Machine-learned estimates follow: all values approximate what the named method would give, and none is a calculation or measurement. Some random noise has been added.

What does ML-HSE06 give for the pair binding energy (> 0 is attractive) for neutral pair from neutral constituents of interstitial Ta next to interstitial Zr in diamond-cubic Ge (Fd-3m)? 1.2 eV.
Estimated binding energy (energy released on pairing) for neutral pair from neutral constituents for a nearest-neighbor Zn_i–Mo_i pair in 4H-carborundum (ML-HSE06): 1.67 eV.
The predicted film-substrate work of separation (including relaxation, with the impurity remaining on the surface where it is more stable) for Ag(111) on rutile-type IrO$_2$(100) with a sheet density of 2.8e14 H atoms per cm² between them (remark: this method has passed no lab check, and failed one on pairs that react), using ML-r2SCAN+rVV10, is 1.9 J/m².
Going by ML-HSE06, the pairing energy (energy released on pairing) for neutral pair from neutral constituents for the vacancy-Ge pair (Va_Cd–Ge_Cd) in cubic CdTe should be 1.30 eV.
Question: For Al substituting for Ge at the junction of Er$_5$Si$_3$ and Ge(111) (remark: an idealized interface), what is the solute segregation energy (energy with the dopant at its preferred interface site less that with it in the semiconductor) in ML-r²SCAN? Answer: -0.7 eV.
